Properties predicted by machine learning for real and hypothetical materials (not first-principles results):

compound & theory & remark & density (d) [g/cm3] \\
\hline
amorphous In51Si33Al9Sn7 oxide & ML-r²SCAN+rVV10 & a learned potential made the glass & 5.0 \\
a-(HfO₂)₀.₇₄₂(Al₂O₃)₀.₁₆₄(La₂O₃)₀.₀₉₄ & ML-r²SCAN+rVV10 & a learned potential made the glass & 7.6 \\